Estimated by a model fitted to DFT

- I41/amd YPO4(110) on P4/nmm BaHfN2(001): ML-predicted r²SCAN+rVV10 work of separation 0.5 J/m²